6H-SiC(0001̄)/Sc₅Sn₃ interface | ML-r2SCAN with HSE06 band edges (remark: this method failed a lab check) | electron injection barrier 0.80 eV